Surrogate-model predictions

At the ML-HSE06 level, one C atom in place of a host Se atom and interstitial Cu side by side in 2H-WSe2 shows a charge-conserving binding energy for C_Se(-1) + Cu_i(+1) → C_Se–Cu_i(0) of 0.98 eV.

According to estimated HSE06, the In_i-K_i complex in bixbyite In2O3 has a complex binding energy, In_i(+3) + K_i(+1) → In_i–K_i(+4) of -0.91 eV.

At the estimated r2SCAN level, Zn(Si) diffusing via V(Si) in charge state +2 in SiC (P63mc) (4H) shows a migration barrier of 4.44 eV.

At the ML-HSE06 level, Hf on Al's site next to In on Al's site in theta-Al2O3 shows a fixed-charge binding energy (q = -1) of 0.5 eV.